Estimated by a model fitted to DFT

Task: estimate the ML-estimated HSE06 result for the Be–C complex (Be_Hf–C_Hf) in m-HfO2.
Answer: Eb for Be_Hf²⁻ + C_Hf²⁻ → (Be_Hf-C_Hf)⁴⁻ (positive if bound) 0.12 eV

Q: What does surrogate HSE06 give for the Cu–F complex (Cu_i–F_i) in corundum (Al2O3) (remark: shallow levels aren't counted)?
A: The (3+/2+) thermodynamic transition level above the valence band edge is 0.31 eV.

Task: estimate the ML-estimated HSE06 result for Hf on Si's site next to Na on Si's site in alpha-quartz SiO2 [P3221].
Answer: Eb for Hf_Si⁰ + Na_Si⁻ → (Hf_Si-Na_Si)⁻ (positive if bound) 1.41 eV

Task: estimate the ML-predicted r2SCAN result for Mg-vacancy-assisted migration of Mg-site Nb in MgO (neutral).
Answer: migration barrier 3.22 eV

Task: estimate the estimated HSE06 result for the In–Si complex (In_C–Si_i) in 4H-SiC.
Answer: Eb for In_C⁺ + Si_i²⁺ → (In_C-Si_i)³⁺ (positive if bound) 0.75 eV

Q: What does ML-predicted HSE06 give for Mn_i migration in ZrO2 [P2_1/c] (monoclinic, neutral)?
A: The migration barrier is 2.5 eV.

Q: What does estimated HSE06 give for the F–Sn complex (F_P–Sn_In) in InP?
A: The Eb for F_P⁰ + Sn_In⁺ + 2 e⁻ → (F_P-Sn_In)⁻ (positive if bound) is 0.85 eV.

Task: estimate the ML-HSE06 result for the Se–W complex (Se_O–W_Zr) in ordered Hf0.5Zr0.5O2 [Pc] (an ordered alloy).
Answer: Eb for Se_O⁴⁺ + W_Zr²⁺ → (Se_O-W_Zr)⁶⁺ (positive if bound) -0.74 eV

Task: estimate the surrogate HSE06 result for the B–Pd complex (B_Si–Pd_Si) in Si.
Answer: Eb for B_Si⁻ + Pd_Si⁰ → (B_Si-Pd_Si)⁻ (positive if bound) 0.1 eV

Q: What does ML-estimated HSE06 give for the Al–Ti complex (Al_Sc–Ti_Sc) in cubic Sc2O3 [Ia-3] (remark: shallow levels aren't counted)?
A: The (+/0) thermodynamic transition level above the valence band edge is 4.07 eV.

Task: estimate the ML-predicted HSE06 result for the N–Ga complex (N_Ga–Ga_i) in GaN.
Answer: Eb for neutral defects (positive if bound) 5.45 eV

Q: What does ML-r2SCAN give for Zr_i migration in AlAs (+4 charge state)?
A: The migration barrier is 2.15 eV.

Task: estimate the ML-r2SCAN result for Re migration by the vacancy mechanism in BeO [P63mc] (wurtzite, on Be's site, paired with a vacancy of Be, charge -3).
Answer: migration barrier 2.42 eV

Q: What does ML-predicted HSE06 give for the Ni–P complex (Ni_Si–P_Si) in sinoite (Si2N2O)?
A: The Eb for Ni_Si⁻ + P_Si⁺ → (Ni_Si-P_Si)⁰ (positive if bound) is 1.04 eV.

Task: estimate the surrogate HSE06 result for the Mg–Sc complex (Mg_Sr–Sc_Ti) in tetragonal SrTiO3 (remark: shallow levels aren't counted).
Answer: (0/−) thermodynamic transition level above the valence band edge 0.48 eV

Q: What does surrogate HSE06 give for the S–Zr complex (S_P–Zr_Ga) in GaP?
A: The Eb for neutral defects (positive if bound) is 0.98 eV.

Task: estimate the estimated HSE06 result for the Al–C complex (Al_Si–C_i) in beta-Si3N4.
Answer: Eb for Al_Si⁻ + C_i⁰ → (Al_Si-C_i)⁻ (positive if bound) 0.29 eV

Task: estimate the ML-r2SCAN result for Br_i migration in GeO2 [P4_2/mnm] (rutile, -1 charge state).
Answer: migration barrier 0.45 eV

Q: What does estimated HSE06 give for the Ag–vacancy complex (Ag_Hf–V_Hf) in hafnon (HfSiO4)?
A: The Eb for Ag_Hf⁻ + V_Hf²⁻ → (Ag_Hf-V_Hf)³⁻ (positive if bound) is 0.47 eV.

Task: estimate the ML-HSE06 result for the O–Na complex (O_S–Na_i) in 2H-MoS2 [P6_3/mmc].
Answer: Eb for O_S⁰ + Na_i⁺ → (O_S-Na_i)⁺ (positive if bound) 0.1 eV

Task: estimate the estimated HSE06 result for C migration by the interstitial mechanism in ZnSe [F-43m] (zinc-blende, charge +2).
Answer: migration barrier 0.94 eV

Task: estimate the ML-estimated HSE06 result for Ti on Zn's site next to interstitial Li in wurtzite ZnO [P63mc].
Answer: Eb for Ti_Zn²⁺ + Li_i⁺ → (Ti_Zn-Li_i)³⁺ (positive if bound) -0.97 eV

Q: What does estimated HSE06 give for the Hf–vacancy complex (Hf_B–V_N) in c-BN (remark: shallow levels aren't counted)?
A: The (+/0) thermodynamic transition level above the valence band edge is 2.99 eV.

Q: What does estimated HSE06 give for La on Ga's site next to Te on As's site in zinc-blende GaAs [F-43m]?
A: The Eb for Fermi level at the conduction band minimum (positive if bound) is 0.05 eV.

Task: estimate the surrogate HSE06 result for C on Sn's site next to W on Sn's site in rutile SnO2 [P42/mnm].
Answer: Eb for Fermi level at the valence band maximum (positive if bound) 0.22 eV